Properties predicted by machine learning for possibly hypothetical materials

At the ML-r2SCAN+rVV10 level, a-Lu₀.₈₅Si₀.₁₅O₀.₆₆N₀.₆₁ (remark: a learned potential made the glass) shows a Young's modulus of 126 GPa.
According to ML-r2SCAN+rVV10, amorphous 60ZrO₂–31SrO–9HfO₂ (mol%) (remark: a learned potential made the glass) has a Young's modulus of 102 GPa.
At the ML-r2SCAN+rVV10 level, amorphous Zr72Cr28 oxide (remark: a learned potential made the glass) shows a Young's modulus of 110 GPa.
According to ML-r2SCAN+rVV10, amorphous 59.2TiO₂–27.5Ta₂O₅–13.4La₂O₃ (mol%) (remark: a learned potential made the glass) has a Young's modulus of 98 GPa.
According to ML-r2SCAN+rVV10, amorphous W65Nb20Al15 oxide (remark: a learned potential made the glass) has a Young's modulus of 40.6 GPa.
According to ML-r2SCAN meta-GGA, Ta₈₆Mo₁₁Ni₃ amorphous alloy (remark: a learned potential made the glass; the modulus is about 15% above a fully relaxed glass's) has a Young's modulus of 141 GPa.
At the ML-r2SCAN+rVV10 level, a-Sb₂₅Te₇₀Se₅ (remark: a learned potential made the glass) shows a Young's modulus of 20.7 GPa.
At the ML-r2SCAN+rVV10 level, amorphous 72.6TiO₂–27.4Ta₂O₅ (mol%) (remark: a learned potential made the glass) shows a Young's modulus of 104 GPa.
According to ML-r2SCAN+rVV10, amorphous Sn66Zn19In15 oxide (remark: a learned potential made the glass) has a Young's modulus of 121 GPa.
According to ML-r2SCAN+rVV10, amorphous Ga44Ta38Ge18 (remark: a learned potential made the glass) has a Young's modulus of 122 GPa.
At the ML-r2SCAN meta-GGA level, W₇₇Ni₂₃ amorphous alloy (remark: a learned potential made the glass; the modulus is about 15% above a fully relaxed glass's) shows a Young's modulus of 210 GPa.
According to ML-r2SCAN+rVV10, a-Ge₂₆Te₄₂S₃₂ (remark: a learned potential made the glass) has a Young's modulus of 18.8 GPa.